{"compound": "In3V deposited on a-HfO2", "method": "ML-r2SCAN meta-GGA", "remark": "a learned potential made the glass", "unrelaxed work of separation [J/m²]": 0.7}
{"compound": "BeSb deposited on a-Al2O3, with 7 interfacial O atoms per nm²", "method": "ML-r2SCAN meta-GGA", "remark": "a learned potential made the glass", "unrelaxed work of separation [J/m²]": 2.8}
{"compound": "largely disordered CuHf deposited on a-ZrO2, with 7 interfacial O atoms per nm²", "method": "ML-r2SCAN meta-GGA", "remark": "a learned potential made the glass", "unrelaxed work of separation [J/m²]": 4.1}
{"compound": "crystalline Ti3AlN4 on amorphous HfO2 with 2 O/nm² between them", "method": "ML-r2SCAN meta-GGA", "remark": "a learned potential made the glass", "unrelaxed work of separation [J/m²]": 3.8}
{"compound": "Si3Mo deposited on a-ZrO2", "method": "ML-r2SCAN meta-GGA", "remark": "a learned potential made the glass", "unrelaxed work of separation [J/m²]": 1.7}
{"compound": "Pd3Zr deposited on a-HfO2", "method": "ML-r2SCAN meta-GGA", "remark": "a learned potential made the glass", "unrelaxed work of separation [J/m²]": 2.0}
{"compound": "crystalline Y3Zr deposited on a-Al2O3", "method": "ML-r2SCAN meta-GGA", "remark": "a learned potential made the glass", "unrelaxed work of separation [J/m²]": 4.4}
{"compound": "AlY deposited on a-Al2O3, with 7 interfacial O atoms per nm²", "method": "ML-r2SCAN meta-GGA", "remark": "a learned potential made the glass", "unrelaxed work of separation [J/m²]": 2.6}
{"compound": "crystalline Zr3ScC4 deposited on a-ZrO2, with 4.5 interfacial O atoms per nm²", "method": "ML-r2SCAN meta-GGA", "remark": "a learned potential made the glass", "unrelaxed work of separation [J/m²]": 3.9}
{"compound": "HfNb on amorphous Al2O3 with 2 O/nm² between them", "method": "ML-r2SCAN meta-GGA", "remark": "a learned potential made the glass", "unrelaxed work of separation [J/m²]": 3.2}
{"compound": "Sr3Sb on amorphous HfO2", "method": "ML-r2SCAN meta-GGA", "remark": "a learned potential made the glass", "unrelaxed work of separation [J/m²]": 2.5}
{"compound": "Sr3Cd on amorphous HfSiO4", "method": "ML-r2SCAN meta-GGA", "remark": "a learned potential made the glass", "unrelaxed work of separation [J/m²]": 2.5}
{"compound": "largely disordered MoZn deposited on a-ZrO2", "method": "ML-r2SCAN meta-GGA", "remark": "a learned potential made the glass", "unrelaxed work of separation [J/m²]": 2.1}
{"compound": "crystalline Si3NbN4 deposited on a-Al2O3", "method": "ML-r2SCAN meta-GGA", "remark": "a learned potential made the glass", "unrelaxed work of separation [J/m²]": 1.9}
{"compound": "Pd3Au on amorphous Al2O3", "method": "ML-r2SCAN meta-GGA", "remark": "a learned potential made the glass", "unrelaxed work of separation [J/m²]": 0.9}
{"compound": "crystalline MoAlN2 on amorphous HfSiO4", "method": "ML-r2SCAN meta-GGA", "remark": "a learned potential made the glass", "unrelaxed work of separation [J/m²]": 1.7}